La2 Pd1 Pt1 [P2₁/m, monoclinic]
functional: ML-r²SCAN
CIELAB lightness L*: 73.2

Ag2 Sc1 Zn3 [P6₃/mmc, hexagonal]
functional: ML-r²SCAN
CIELAB lightness L*: 80.0

Al1 Ir2 [Pnma, orthorhombic]
functional: ML-r²SCAN
CIELAB lightness L*: 81.8

Mg4 Pd4 Sr3 [Immm, orthorhombic]
functional: ML-r²SCAN
CIELAB lightness L*: 82.2